All values below are estimates from a machine-learned model of what the named method would give, not calculations or measurements. Some random noise has been added.

Note that the ML-estimated DFT (r2SCAN) relaxed separation energy per unit area for the Pd(111)-on-BaO-terminated BaSnO$_3$(001) (cubic perovskite structure) interface carrying 5.9e14 atoms/cm² of Cl (remark: not checked against measurements) is about 0.2 J/m².
Note on a substitutional Be impurity at the W site adjacent to interstitial Ru in 2H-tungsten disulfide: binding energy Eb (isolated defects minus complex) for neutral pair from neutral constituents with ML-estimated hybrid DFT (HSE06) is 2.9 eV.
The ML-estimated DFT (r2SCAN) functional places the separation energy per unit area (after relaxation, impurity kept on the side that minimizes the energy) for an overlayer of Re(0001) on Si$_3$N$_4$(0001) (β-silicon nitride structure) with C at a coverage of 0.57 ML at the buried interface (remark: not checked against measurements) at about 2.86 J/m².
ML-estimated hybrid DFT (HSE06) predicts the binding energy (positive if they attract) (between neutral defects) for Sb on Ge's site next to interstitial N in zinc-blende SiGe (F-43m, an ordered alloy) to be about 1.1 eV.
Checked the ML-estimated hybrid DFT (HSE06) binding energy (positive if they attract) (between neutral defects) for the Mo_i–V_Zn pair in ZnTe and got 3.3 eV.
The table lists the ML-estimated DFT (r2SCAN) interfacial work of separation for the In(101)/SrO(001) (rock salt structure) boundary decorated with Mg at a dose of 1.3e15 cm^-2 (remark: not checked against measurements) as about 0.9 J/m².
